According to ML-r²SCAN with HSE06 band edges, MgRh on GaN(10-10) (remark: this method failed a lab check) has an electron barrier of 1.44 eV.